Neither calculated nor measured, every value below is a machine-learned model's estimate of what the named method would find. Some random noise has been added.

ML-HSE06 hybrid DFT predicts the binding energy (positive if they attract) (between neutral defects) for Te on P's site next to interstitial Ru in zinc-blende GaP (F-43m) to be 0.4 eV.
What does ML-HSE06 hybrid DFT give for the binding energy E_b (positive if bound) for neutral defects of Se on C's site next to interstitial Li in C (Fd-3m)? 0.21 eV.
We report the ML-r2SCAN meta-GGA work of separation after relaxation for the Sr (001)/ZrC (001) (rock salt structure) junction incorporating 1.3e15 atoms/cm² of chlorine (remark: not checked against measurements) as 0.2 J m-2.
What does ML-HSE06 hybrid DFT give for the binding energy of the complex for neutral pair from neutral constituents (> 0 is attractive) of Cu on Si's site next to Nb on Si's site in zinc-blende SiGe (F-43m, an ordered alloy)? about 1.52 eV.
With the ML-r2SCAN meta-GGA functional, the relaxed separation work (lower of the values for leaving the impurity on the film or on the substrate) for Ta2O5 (111) (B-type pentoxide structure) covered first with oxygen at an areal density of 2.0 nm^-2 and then with In (101) (remark: not checked against measurements) works out to about 0.6 J m-2.
